Estimated by a model fitted to DFT

* Fm-3m YH2(111) on top of P-6m2 LiPd(0001): ML-predicted r2SCAN+rVV10 interface separation energy 2.54 J m-2
* P6_3/mmc NiAs(10-10) on top of Pm-3m Sr3SnO(100): ML-predicted r2SCAN+rVV10 interface separation energy 1.82 J m-2
* Cmc21 Zn2PN3(100) on Pnma Sr2Sn(100): ML-predicted r2SCAN+rVV10 interface separation energy 1.44 J m-2
* WB(110) with a Rh(111) overlayer: ML-predicted r2SCAN+rVV10 (remark: this method has passed no lab check, and failed one on pairs that react) work of interfacial separation per unit area 4.67 J m-2
* Pm-3n Nb3Au(100) on top of Fm-3m Rb2TeCl6(100): ML-predicted r2SCAN+rVV10 (remark: this method failed a lab check: work of separation) interface separation energy 1.61 J m-2
* Hf-terminated SrHfO3(010) with a Zn(0001) overlayer: ML-predicted r2SCAN+rVV10 (remark: this method failed a lab check: a work of adhesion's change between two substrates) work of interfacial separation per unit area 0.77 J m-2
* P6_3/mcm Hf5Si3(0001) on top of Fm-3m SnTe(111): ML-predicted r2SCAN+rVV10 (remark: this method failed a lab check: work of separation) interface separation energy 2.49 J m-2
* Cmcm ScGe(001) on I-42m Cu2HgGeS4(001): ML-predicted r2SCAN+rVV10 (remark: this method failed a lab check: work of separation) interface separation energy 1.41 J m-2